Values estimated by a neural network

Q: What does ML-r²SCAN+rVV10 with HSE06 band edges give for Pb(111)/rhombohedral oxyfluoride-type YOF(0001)?
A: The electron barrier is 2.81 eV.

Task: estimate the ML-HSE result for a (102)-oriented SrMgAsF surface (P4/nmm) (from the bulk band edges).
Answer: ionization potential 4.25 eV

Q: What does ML-r²SCAN+rVV10 with HSE06 band edges give for LaN(100) on top of Si(100), coincidence cell 2?
A: The valence offset (film less substrate) is -0.53 eV.

Q: What does ML-r²SCAN+rVV10 with HSE06 band edges give for rhombohedral Al2O3(0001) on top of CuAlS2(101)?
A: The valence offset (film less substrate) is -2.82 eV.

Q: What does ML-r²SCAN give for Lu3Zr2Nb4N9 (P4/mmm)?
A: The formation energy is -1.63 eV per atom.

Task: estimate the ML-r²SCAN+rVV10 result for aluminum boron oxynitride glass (B/(Al+B) = 0.44, N/(N+O) = 0.14) (remark: a learned potential made the glass).
Answer: density 2.67 g/cm³

Task: estimate the ML model of a dielectric-dependent hybrid+SOC result for the β-(AlxGa1−x)2O3 (x = 0.75)/β-(AlxIn1−x)2O3 (x = 0.75) heterojunction on a (−201) β-Al0.5In0.25Ga1.25O3 substrate (remark: this method failed a lab check).
Answer: electron barrier from the first layer into the second -0.17 eV

Q: What does ML-r²SCAN give for LaTaRuC4 (Ia-3)?
A: The resistivity at 300 K is 102 μΩ cm.

Q: What does ML-r²SCAN give for Y3Sc9V8Pt4 (Pbcm)?
A: The plasma frequency is 1.24 eV.

Task: estimate the ML-HSE result for Sr2Sb2Ru4Pt (P4/nmm).
Answer: predicted band gap 0.00 eV

Q: What does ML-r²SCAN give for MnCu4Sb (F-43m)?
A: The predicted band gap is 0.00 eV.

Q: What does ML-r²SCAN with HSE06 band edges give for the Pt_F defect in trigonal K2GeF6 (remark: further charges may be stable)?
A: The transition level above valence band (+1/0) is 3.71 eV.